Estimates for ideal, clean interfaces

Calculations on tetragonal CoPt (101) deposited on rhombohedral KNdTe₂ (101̄4) with ML-estimated r²SCAN+rVV10 (remark: this method failed a lab check: work of separation) yield a work of separation of 1.45 J/m^2.
With ML-estimated r²SCAN+rVV10, we obtain for orthorhombic CaTi₂O₄ (001) deposited on orthorhombic TaNi₃ (100) a work of separation of 2.74 J/m^2.
With ML-estimated r²SCAN+rVV10, we obtain for hexagonal Be (0001) deposited on rhombohedral NiS (112̄0) a work of separation of 1.92 J/m^2.
With ML-estimated r²SCAN+rVV10, we obtain for Hf(0001) on RhSi(001) (FeSi structure) (remark: this method has passed no lab check, and failed one on pairs that react) a work of separation of 4.03 J/m^2.